Crystal & Space group & System & Functional & Remark & Result \\
\hline
beta-Ca & - & isolated Pd impurity & ML-r2SCAN & - & solution energy relative to the elemental solute -0.79 eV \\
Bi$_{3}$LiZr$_{2}$ & P$\bar{4}$m2 & (001) face & ML-r²SCAN+rVV10 & - & vacuum work function 4.20 eV \\
Ca$_{2}$F$_{8}$MoNa & Cmmm & - & ML-r²SCAN+U & without LO-TO splitting & ω$_{max}$(Γ) 508 cm-1 \\
B$_{6}$CrO$_{12}$ & R$\bar{3}$ & - & ML-HSE06 & - & predicted band-gap energy 2.50 eV \\
InPd & Pm$\bar{3}$m & (221) face & ML-r2SCAN & - & surface energy γ 1.00 J/m^2 \\
1L-WSi$_{2}$N$_{4}$ on a RuO$_{2}$(110) electrode & - & - & ML-r²SCAN+rVV10 & - & unrelaxed work of adhesion 0.41 J/m^2 \\
Br$_{6}$CsHPu & P1 & - & ML-r²SCAN+rVV10 & - & effective mass (holes) 6.4 mₑ \\
P2/c ScTaO$_{4}$(010) contacted by Im$\bar{3}$m Mo(100) & - & - & ML-r²SCAN+rVV10 with HSE06 band edges & this method failed a lab check & Schottky barrier height for electrons 1.18 eV \\
GeMgNi & Pnma & - & ML-r2SCAN & - & α$_{V}$/3 at 300 K 14.9 ×10⁻⁶ K⁻¹ \\
BaCa$_{2}$F$_{6}$ & I4/mmm & - & ML-r2SCAN & - & static dielectric constant ε$_{0}$ 8.2 \\
ZnTe & F-43m & neutral Te vacancy, Te-rich & ML-r2SCAN & - & energy of formation 3.63 eV \\
amorphous W76Ta15Cu9 & - & - & ML-r2SCAN & a learned potential made the glass; the modulus is about 15% above a fully relaxed glass's & Young's modulus of elasticity 202 GPa \\
Fd-3m LiZn(111) on I4/mmm Ba2ZnN2(001) & - & - & ML-r²SCAN+rVV10 & this method failed a lab check & work of separation 1.17 J/m^2 \\
InKLa$_{4}$Se$_{12}$Sn$_{2}$ & C2 & - & ML-HSE06 & - & predicted band-gap energy 2.15 eV \\
YScO$_{3}$/LaSc$_{0.25}$Lu$_{0.75}$O$_{3}$ interface, strained to LaScO$_{3}$ (001) & - & - & an ML model of a dielectric-dependent hybrid + spin-orbit coupling & this method failed a lab check & valence band discontinuity ΔE$_{v}$ (positive if higher in YScO$_{3}$) -0.29 eV \\
Au$_{4}$Na$_{2}$S$_{3}$ & Pmmn & (101) face & ML-r2SCAN & - & ionization energy 4.84 eV \\
glassy InGaTe (atomic ratio In:Ga:Te = 13:10:77) & - & - & ML-r²SCAN+rVV10 & a learned potential made the glass & formation energy relative to the pure elements -0.13 eV/atom \\
AsON3H6 & P21/c & - & ML-r²SCAN+rVV10 & - & effective mass (holes) 3.7 mₑ \\
glassy La–Si–Ti–O–N (20 at.% La, 15.7 at.% Si, 2.7 at.% Ti, 51.1 at.% O and 10.5 at.% N) & - & - & ML-r2SCAN & a learned potential made the glass & energy of formation (E$_{form}$) -3.05 eV/atom \\
glassy GeAsTeS (atomic ratio Ge:As:Te:S = 7:13:60:20) & - & - & ML-r²SCAN+rVV10 & a learned potential made the glass & Young's modulus of elasticity 18.5 GPa \\
body-centered cubic Nb & - & isolated Ta impurity & ML-r2SCAN & - & solution energy relative to the elemental solute -0.01 eV \\
Ca2Ge & Pnma & Sm on Ca's site & ML-r²SCAN with HSE06 band edges & further charges may be stable; 4f levels left out & (+/0) charge transition level above the VBM 0.71 eV \\
C$_{12}$H$_{18}$BBrN$_{3}$Sb & P$\bar{1}$ & - & ML-HSE06 & - & predicted band-gap energy 3.88 eV \\
α-Bi$_{2}$Mo$_{3}$O$_{12}$ & - & interstitial hydrogen (H$_{i}$) & an ML model of the study of a defect (r²SCAN, against HSE06's band edges, with one trapped carrier's self-interaction removed) & further charges may be stable & defect formation energy E$_{f}$ (E$_{F}$ at midgap, most favorable chemical potentials) -0.13 eV \\
GaW$_{15}$ & Pm$\bar{3}$m & - & ML-r²SCAN+rVV10 & - & E$_{form}$ 0.06 eV/atom \\
LiS$_{2}$Tb & R$\bar{3}$m & - & ML-HSE06 & - & ε$_{∞}$ 5.22 \\
CuPt$_{3}$Ti & R$\bar{3}$m & (0001) face & ML-RPBE & - & ΔE_CO* (RPBE) -0.95 eV \\
amorphous S25As75 & - & - & ML-HSE06 & a learned potential made the glass & predicted E$_{g}$ excluding tail states 1.95 eV \\
Pt$_{3}$Sc$_{2}$Zn$_{3}$Zr & P6/mmm & - & ML-r2SCAN & - & unscreened plasma frequency 4.16 eV \\
Ga$_{2}$LaSc & P4/mmm & - & ML-r2SCAN & - & shear elastic modulus 32.3 GPa \\
AgBiPd$_{2}$ & Pmma & one bismuth and one palladium atom with their lattice sites swapped, charge: 0 & ML-r²SCAN+rVV10 & - & formation energy of a close antisite pair 1.54 eV \\
monolayer HfS2 on Td-WTe2 & - & - & ML-r²SCAN+rVV10 with HSE06 band edges & this method failed a lab check & Schottky barrier height for electrons 0.24 eV \\